Estimated by a model fitted to DFT

When mobile interstitial Re in charge state +1 in HfZrO4 (ordered ferroelectric) is calculated with estimated r2SCAN, the migration enthalpy is 2.38 eV.
When the +1 state of N interstitial in LiTaO3 (rhombohedral) is calculated with estimated r2SCAN, the migration energy is 1.28 eV.
When Cu on Ga moving with a neighbouring V_Ga with charge -5 in Ga2O3 (β-phase) is calculated with surrogate HSE06, the hopping barrier for long-range diffusion is 1.83 eV.
When Ti interstitial, q = +1 in CdTe (zinc-blende) is calculated with ML-predicted HSE06, the long-range migration barrier is 1.11 eV.
When Zn-site Sb with an adjacent Zn vacancy in the -1 charge state in ZnS (zinc-blende) is calculated with estimated r2SCAN, the migration barrier is 1.64 eV.
When C substituting O and migrating via a O vacancy, q = 0 in ZrO2 in P42/nmc (tetragonal) is calculated with ML-HSE06, the hopping barrier for long-range diffusion is 1.82 eV.
When vacancy-assisted As on O sites (with V_O) with charge +3 in HfO2 (polar orthorhombic) is calculated with ML-HSE06, the energy barrier for diffusion (excluding formation) is 2.14 eV.
When the interstitial Au atom [+1] in WSe2 (bulk 2H) is calculated with ML-predicted HSE06, the diffusion barrier is 0.86 eV.